Surrogate-model predictions for known or invented materials:

Task: estimate the ML-r2SCAN+rVV10 result for GeSSi (space group P$\bar{1}$).
Answer: CBM effective mass 0.3 m₀